Estimated by a model fitted to DFT

When a nearest-neighbor pair of N replacing an O atom and a B atom occupying a Zn site in wurtzite ZnO in P63mc is calculated with estimated HSE06, the binding energy when E_F lies at the valence band's top is 0.2 eV.
When K substituting for In paired with a single Si atom replacing Zn at nearest-neighbour distance in InGaZnO4 in P2/m (an ordered alloy) is calculated with ML-HSE06, the binding energy (positive if they attract) (K_In(-1) + Si_Zn(+2) → K_In–Si_Zn(+1)) is 1.03 eV.
We ran surrogate HSE06 on one Al atom in an interstitial position and Zr occupying one Al site on neighbouring sites in wurtzite AlN and found that its defect-pair binding energy for Zr_Al(0) + Al_i(0) → Zr_Al–Al_i(0) is 2.24 eV.
When the W monovacancy adjacent to the S_i defect in tungstenite (WS2) in P63/mmc is calculated with ML-HSE06, the E_B (neutral) is 1.67 eV.
When the Na_La-Zn_La complex in hexagonal La2O3 is calculated with estimated HSE06, the binding energy (positive if they attract) (Na_La(0) + Zn_La(0) → Na_La–Zn_La(0)) is 0.8 eV.
We ran ML-estimated HSE06 on a nearest-neighbor pair of interstitial Na and an As atom occupying a N site in alpha-GaN and found that its defect-pair binding energy for As_N(0) + Na_i(+1) → As_N–Na_i(+1) is 0.26 eV.
We ran ML-HSE06 on interstitial Ni as a nearest neighbour of the Mn_i defect in silicon and found that its energy gain upon Mn_i(+1) + Ni_i(0) → Mn_i–Ni_i(+1) is 0.32 eV.
We ran estimated HSE06 on the Zn_Al-Ni_i complex in α-Al2O3 and found that its binding energy (positive if they attract) (Zn_Al(-1) + Ni_i(0) → Zn_Al–Ni_i(-1)) is 0.39 eV.
We ran surrogate HSE06 on Sn at a site normally held by Si as a nearest neighbour of the Be-on-Si substitution in 4H-SiC and found that its binding energy for E_F pinned at the conduction band's bottom is 0.07 eV.
We ran estimated HSE06 on a Nb atom occupying a Ge site next to Ti at a Ge site in alpha-quartz GeO2 in P3121 and found that its neutral-state association energy is 0.21 eV.
When a Li_Zr substitution next to a H atom at an interstitial site in monoclinic ZrO2 is calculated with ML-predicted HSE06, the binding energy (positive if they attract) (Li_Zr(0) + H_i(+1) → Li_Zr–H_i(+1)) is 0.74 eV.
We ran estimated HSE06 on Bi substituting for Ge immediately neighbouring the O interstitial in diamond-cubic Ge in Fd-3m and found that its binding energy (positive if they attract) (Bi_Ge(+1) + O_i(0) → Bi_Ge–O_i(+1)) is 0.01 eV.
When the 1NN complex of the Mn_i defect with the Y-on-In substitution in zinc-blende InP is calculated with surrogate HSE06, the E_B (neutral) is 0.15 eV.
We ran estimated HSE06 on a nearest-neighbor pair of interstitial Ni and La on the Hf site in monoclinic HfO2 and found that its binding energy (attraction positive) for La_Hf(-1) + Ni_i(-1) → La_Hf–Ni_i(-2) is 0.21 eV.
When Ga substituting for Si beside substitutional Cu on the Si sublattice in alpha-quartz SiO2 is calculated with ML-HSE06, the binding energy (positive if they attract) (between neutral defects) is 1.11 eV.
We ran ML-HSE06 on a complex of iron substituting for silicon and magnesium substituting for silicon in orthorhombic Si2N2O and found that its binding energy associated with Fe_Si(0) + Mg_Si(0) → Fe_Si–Mg_Si(0) is 1.05 eV.